# Properties predicted by machine learning

MnTiS3 (R-3, #148) by ML-DFT (r2SCAN) (remark: without LO-TO splitting) => highest optical phonon frequency at Γ 355 1/cm
K3GaF6 (P21/c) by ML-r²SCAN0 (remark: without LO-TO splitting) => highest optical phonon frequency at Γ 543 1/cm
Ba3Hg9TeAs6O30 (P-1, #2) by ML-r²SCANh (remark: without LO-TO splitting) => highest optical phonon frequency at Γ 902 1/cm
CaY2Te4 (Pnma, #62) by ML-r²SCAN+rVV10 (remark: without LO-TO splitting) => highest optical phonon frequency at Γ 211 1/cm
Ba5Er8Be4O21 (I4/m) by ML-DFT (r2SCAN) (remark: without LO-TO splitting) => highest optical phonon frequency at Γ 821 1/cm
SiAg3Ge2Pt (Pmmn) by ML-DFT (r2SCAN) (remark: without LO-TO splitting) => highest optical phonon frequency at Γ 343 1/cm
Ag2B2Se3S (Pmn2_1, #31) by ML-HSEsol (remark: without LO-TO splitting) => highest optical phonon frequency at Γ 683 1/cm
Ca3TaO6 (C2/m, #12) by ML-DFT (r2SCAN) (remark: without LO-TO splitting) => highest optical phonon frequency at Γ 742 1/cm
DyAgO3 (Pbcm, #57) by ML-DFT (r2SCAN) (remark: without LO-TO splitting) => highest optical phonon frequency at Γ 667 1/cm
Si2Pd18S9 (Imma, #74) by ML-DFT (r2SCAN) (remark: without LO-TO splitting) => highest optical phonon frequency at Γ 464 1/cm
Sr6CoO8 (Fm-3m) by ML-r²SCAN+U (remark: without LO-TO splitting) => highest optical phonon frequency at Γ 485 1/cm
Rb2CrS2 (Immm, #71) by ML-r²SCAN+rVV10 (remark: without LO-TO splitting) => highest optical phonon frequency at Γ 336 1/cm
Sm9Fe8Ge12O48 (P1, #1) by ML-r²SCAN+U (remark: without LO-TO splitting) => highest optical phonon frequency at Γ 831 1/cm
Zn3ScAlO6 (R3m, #160) by ML-DFT (r2SCAN) (remark: without LO-TO splitting) => highest optical phonon frequency at Γ 704 1/cm
Ba3HgSi2O8 (P-3, #147) by ML-DFT (r2SCAN) (remark: without LO-TO splitting) => highest optical phonon frequency at Γ 978 1/cm
LiYSe2 (R-3m, #166) by ML-DFT (r2SCAN) (remark: without LO-TO splitting) => highest optical phonon frequency at Γ 257 1/cm
Ce3HgAlS7 (P6/mmm, #191) by ML-PBEsol+U (remark: without LO-TO splitting) => highest optical phonon frequency at Γ 471 1/cm
Ca2V2O7 (P41212) by ML-DFT (r2SCAN) (remark: without LO-TO splitting) => highest optical phonon frequency at Γ 959 1/cm
sodium ditungstate (P3, #143) by ML-DFT (r2SCAN) (remark: without LO-TO splitting) => highest optical phonon frequency at Γ 970 1/cm
CoAlO3 (R-3, #148) by ML-DFT (r2SCAN) (remark: without LO-TO splitting) => highest optical phonon frequency at Γ 736 1/cm
Ba3YNi2RuO10 (P3, #143) by ML-r²SCAN+U (remark: without LO-TO splitting) => highest optical phonon frequency at Γ 721 1/cm
Cs2ReBr5F (I4mm, #107) by ML-r²SCAN+rVV10 (remark: without LO-TO splitting) => highest optical phonon frequency at Γ 442 1/cm
MnNiIn (F-43m) by ML-DFT (r2SCAN) (remark: without LO-TO splitting) => highest optical phonon frequency at Γ 213 1/cm
Ca2Bi2O7 (Imma) by ML-DFT (r2SCAN) (remark: without LO-TO splitting) => highest optical phonon frequency at Γ 702 1/cm
ZnIn3AsS4 (P1) by ML-r²SCAN+rVV10 (remark: without LO-TO splitting) => highest optical phonon frequency at Γ 327 1/cm
titanium monoxide (P-62m, #189) by ML-DFT (r2SCAN) (remark: without LO-TO splitting) => highest optical phonon frequency at Γ 607 1/cm
LuHf3C4 (Cmmm, #65) by ML-DFT (r2SCAN) (remark: without LO-TO splitting) => highest optical phonon frequency at Γ 663 1/cm
AcHoPt2F14 (P4/mmm, #123) by ML-r²SCAN0 (remark: without LO-TO splitting) => highest optical phonon frequency at Γ 693 1/cm
Te3Se2O10F10 (P-4m2, #115) by ML-r²SCAN0 (remark: without LO-TO splitting) => highest optical phonon frequency at Γ 1034 1/cm
CaSn2Te3 (Immm, #71) by ML-r²SCAN+rVV10 (remark: without LO-TO splitting) => highest optical phonon frequency at Γ 170 1/cm
CaTa2CuO7 (Cm, #8) by ML-DFT (r2SCAN) (remark: without LO-TO splitting) => highest optical phonon frequency at Γ 891 1/cm
Ge3Bi6Se7S8 (Cm) by ML-r²SCANh (remark: without LO-TO splitting) => highest optical phonon frequency at Γ 375 1/cm